Properties predicted by machine learning (not simulated directly).

amorphous BO<sub>0.91</sub>Y<sub>0.39</sub>/GaN
functional: ML-r²SCAN with hybrid band edges
remark: a learned potential made the glass; this method failed a lab check
electron barrier: 2.79 eV

Li<sub>9</sub>Tl<sub>3</sub>C<sub>4</sub>F<sub>30</sub> in Pna2<sub>1</sub>, No. 33, (201) face, from the bulk band edges
functional: ML-r²SCAN+rVV10
ionization potential: 8.06 eV

Hf<sub>3</sub>Ge<sub>2</sub> on an InAs(100) substrate
functional: ML-r²SCAN with HSE06 band edges
remark: this method failed a lab check
electron barrier: -0.35 eV

amorphous 51.2HfO<sub>2</sub>·32.6ZnO·9.3B<sub>2</sub>O<sub>3</sub>·7Al<sub>2</sub>O<sub>3</sub>
functional: ML-r2SCAN
remark: a learned potential made the glass
static dielectric constant: 14.2

La<sub>5</sub>CoAu<sub>2</sub> in R-3c, No. 167
functional: ML-r2SCAN
plasma frequency: 2.24 eV

monolayer PtSe2 on Td-WTe2
functional: ML-r²SCAN+rVV10 with HSE06 band edges
remark: this method failed a lab check
electron barrier: 0.74 eV

BiTcAg in P2<sub>1</sub>3, No. 198, single Bi ↔ Tc site swap, charge: 0
functional: ML-r2SCAN
energy to exchange two nearby atoms: 2.07 eV

interface of Al<sub>0.9375</sub>Ga<sub>0.0625</sub>P<sub>0.75</sub>Sb<sub>0.25</sub> with InGaP (In content 12.5%), coherently strained to (001)-oriented AlP
functional: ML-HSE06+SOC
remark: this method failed a lab check
hole barrier from the first layer into the second: 0.37 eV